Within ML-r2SCAN+rVV10 on a learned potential's paths, interstitial sulfur (S_i) diffusion in C2STi4 in Cmcm (path: the easiest) is found to have a barrier height for migration of 1.7 eV. Within ML-r2SCAN on a learned potential's paths, strontium vacancy diffusion in Cu4K3O2Sr6Te9 in P-1 (ion charge: 2, path: the easiest) is found to have a barrier height for migration of 1.0 eV. Within ML-r2SCAN+rVV10 on a learned potential's paths, sulfur vacancy diffusion in InSSi4 in R-3m (ion charge: 2, path: the easiest) is found to have a barrier height for migration of 1.8 eV. O migration by the vacancy mechanism in Y2SbO2 in I4/mmm (path: the easiest) was studied in ML-r2SCAN on a learned potential's paths, where its barrier height for migration equals 0.9 eV. Carbon vacancy diffusion in sodium tricyanomethanide (NaC4N3) in P-1 (ion charge: 3, path: the easiest) was studied in ML-HSE06 on a learned potential's paths, where its barrier height for migration equals 0.8 eV. Be migration by the interstitial mechanism in Be3GeO in Pm-3m (charge: 2, path: the easiest) was studied in ML-r2SCAN on a learned potential's paths, where its barrier height for migration equals 0.4 eV. Within ML-HSE06 on a learned potential's paths, In migration by the vacancy mechanism in InGaAs2 in P-4m2 (charge: 3, path: the easiest) is found to have a barrier height for migration of 1.7 eV. Oxygen vacancy diffusion in iron(III) tantalate (FeTaO4) in Pmc2_1 (ion charge: -2, path: the easiest) was studied in ML-HSE06 on a learned potential's paths, where its barrier height for migration equals 1.0 eV. Within ML-HSE06 on a learned potential's paths, oxygen vacancy diffusion in protactinium pentoxide (Pa2O5) in C2/c (ion charge: -2, path: the easiest) is found to have a barrier height for migration of 0.7 eV. Oxygen vacancy diffusion in calcium oxide (CaO) in Fm-3m (ion charge: -2, path: the easiest) was studied in ML-r2SCAN on a learned potential's paths, where its barrier height for migration equals 2.0 eV. Interstitial strontium (Sr_i) diffusion in FGaH2Sr in Fm-3m (ion charge: 2, path: the easiest) was studied in ML-r2SCAN on a learned potential's paths, where its barrier height for migration equals 1.0 eV. Sb migration by the interstitial mechanism in Sr2ZnSb2 in Ibam (path: the easiest) was studied in ML-HSE06 on a learned potential's paths, where its barrier height for migration equals 0.5 eV. Within ML-r2SCAN on a learned potential's paths, interstitial strontium (Sr_i) diffusion in strontium molybdate (SrMoO4) in I4_1/a (ion charge: 2, path: the easiest) is found to have a barrier height for migration of 0.4 eV. Interstitial strontium (Sr_i) diffusion in BaLa3Sr2Te6 in P-4m2 (path: the easiest) was studied in ML-r2SCAN on a learned potential's paths, where its barrier height for migration equals 0.8 eV. Calcium vacancy diffusion in CaO5SiV in P2_1/c (ion charge: 2, path: the easiest) was studied in ML-HSE06 on a learned potential's paths, where its barrier height for migration equals 2.3 eV. Potassium vacancy diffusion in ilmenite-type potassium metaantimonate (ion charge: 1, path: the easiest) was studied in ML-HSE06 on a learned potential's paths, where its barrier height for migration equals 0.6 eV. Within ML-r2SCAN+rVV10 on a learned potential's paths, indium vacancy diffusion in InLaS3 in Pnma (ion charge: 3, path: the easiest) is found to have a barrier height for migration of 1.2 eV. Ac migration by the vacancy mechanism in AcTiO3 in Pnma (charge: 3, path: the easiest) was studied in ML-r2SCAN+U on a learned potential's paths, where its barrier height for migration equals 3.0 eV. Interstitial sodium (Na_i) diffusion in sodium bismuth tungstate (NaBiW2O8) in C2/m (ion charge: 1, path: the easiest) was studied in ML-HSE06 on a learned potential's paths, where its barrier height for migration equals 0.7 eV. Oxygen vacancy diffusion in lanthanum scandate (LaScO3) in Ibca (ion charge: -2, path: the easiest) was studied in ML-r2SCAN on a learned potential's paths, where its barrier height for migration equals 0.6 eV. Within ML-r2SCAN on a learned potential's paths, O migration by the vacancy mechanism in Ca2AlTaO6 in P21/c (charge: -2, path: the easiest) is found to have a barrier height for migration of 1.0 eV. Within ML-r2SCAN on a learned potential's paths, Cs migration by the vacancy mechanism in Cs3RbZn2Ge2Te8 in P21/c (charge: 1, path: the easiest) is found to have a barrier height for migration of 0.5 eV. Zinc vacancy diffusion in B3 zinc oxide (ion charge: 2, path: the easiest) was studied in ML-HSE06 on a learned potential's paths, where its barrier height for migration equals 1.0 eV. Within ML-r2SCAN on a learned potential's paths, carbon vacancy diffusion in Al3C4Ca5 in P4/mbm (path: the easiest) is found to have a barrier height for migration of 2.4 eV.